Machine-learning estimates, not calculations

At the ML-r2SCAN+rVV10 level, zinc-blende AlSb(111)B/cubic GeTe(111) shows a work per unit area to separate the interface into two free surfaces of 0.94 J/m².
At the ML-r2SCAN+rVV10 level, Pnma Pt2Ge3(100) on Fm-3m SrF2(111) (remark: this method failed a lab check: work of separation) shows a work per unit area to separate the interface into two free surfaces of 0.44 J/m².
At the ML-r2SCAN+rVV10 level, tetragonal AgYTe$_2$(100)/orthorhombic BaZnF$_4$(010) shows a work per unit area to separate the interface into two free surfaces of 0.18 J/m².
At the ML-r2SCAN+rVV10 level, tetragonal Nb$_5$Si$_3$(110)/fcc Co(100) shows a work per unit area to separate the interface into two free surfaces of 4.47 J/m².
According to ML-r2SCAN+rVV10, Pnma PtSi(101) on Fm-3m Cu(100) has a work per unit area to separate the interface into two free surfaces of 2.96 J/m².
According to ML-r2SCAN+rVV10, hexagonal PtSb(10$\bar{1}$1)/hexagonal ScTe(10$\bar{1}$0) has a work per unit area to separate the interface into two free surfaces of 1.14 J/m².
According to ML-r2SCAN+rVV10, trigonal ZrTe$_2$(0001)/monoclinic HgCdO$_2$(100) (remark: this method failed a lab check: work of separation) has a work per unit area to separate the interface into two free surfaces of 0.44 J/m².
At the ML-r2SCAN+rVV10 level, rhombohedral PdCoO$_2$(0001)/cubic NaCl(100) (remark: this method failed a lab check: work of separation) shows a work per unit area to separate the interface into two free surfaces of 0.99 J/m².
At the ML-r2SCAN+rVV10 level, cubic SiC$_2$N$_4$(110)/tetragonal ZnGeP$_2$(110) shows a work per unit area to separate the interface into two free surfaces of 0.41 J/m².
According to ML-r2SCAN+rVV10, tetragonal Ta$_2$B(001)/cubic NaBr(100) (remark: this method failed a lab check: work of separation) has a work per unit area to separate the interface into two free surfaces of 0.49 J/m².
At the ML-r2SCAN+rVV10 level, cubic ZrRu(110)/hexagonal CdSe(10$\bar{1}$0) (remark: this method failed a lab check: work of separation) shows a work per unit area to separate the interface into two free surfaces of 1.77 J/m².
At the ML-r2SCAN+rVV10 level, L12 ScRh$_3$(110)/orthorhombic CoGe$_2$(111) shows a work per unit area to separate the interface into two free surfaces of 3.86 J/m².
According to ML-r2SCAN+rVV10, cubic YMg(111)/trigonal CaMg$_2$Sb$_2$(0001) (remark: this method failed a lab check: work of separation) has a work per unit area to separate the interface into two free surfaces of 1.62 J/m².
According to ML-r2SCAN+rVV10, cubic CoSi(100)/hexagonal Pm(0001) has a work per unit area to separate the interface into two free surfaces of 3.4 J/m².
According to ML-r2SCAN+rVV10, cubic YPd$_3$(111)/cubic ScF$_3$(110) (remark: this method failed a lab check: work of separation) has a work per unit area to separate the interface into two free surfaces of 0.87 J/m².
At the ML-r2SCAN+rVV10 level, cubic Fe(111)/cubic LaSn$_3$(111) shows a work per unit area to separate the interface into two free surfaces of 2.5 J/m².
According to ML-r2SCAN+rVV10, orthorhombic SrRuO$_3$(010)/tetragonal BaO$_2$(001) (remark: this method failed a lab check: work of separation) has a work per unit area to separate the interface into two free surfaces of 1.66 J/m².
At the ML-r2SCAN+rVV10 level, cubic AlAs(110)/tetragonal ZnGeP$_2$(101) shows a work per unit area to separate the interface into two free surfaces of 1.03 J/m².
According to ML-r2SCAN+rVV10, monoclinic TaON(100)/orthorhombic CsCuO(100) has a work per unit area to separate the interface into two free surfaces of 0.75 J/m².
At the ML-r2SCAN+rVV10 level, tetragonal CoPt(001)/hexagonal LaGa$_2$(10$\bar{1}$2) shows a work per unit area to separate the interface into two free surfaces of 3.39 J/m².
According to ML-r2SCAN+rVV10, cubic Ir(111)/TiSi$_2$(021) [Cmcm] has a work per unit area to separate the interface into two free surfaces of 4.58 J/m².
At the ML-r2SCAN+rVV10 level, Ruddlesden-Popper Ba$_2$ZrS$_4$(001)/cubic OsSi(100) shows a work per unit area to separate the interface into two free surfaces of 1.88 J/m².
According to ML-r2SCAN+rVV10, cubic Mo$_3$Si(110)/fcc Au(111) has a work per unit area to separate the interface into two free surfaces of 3.5 J/m².
According to ML-r2SCAN+rVV10, rhombohedral GaF$_3$(0001)/hexagonal MoSe$_2$(0001) has a work per unit area to separate the interface into two free surfaces of 0.26 J/m².